compound	symmetry	method	bulk modulus [GPa]
triclinic Cr6CN	P-1	ML-GGA-PBEsol	292
orthorhombic Co6GeB2	Immm	ML-r²SCAN	224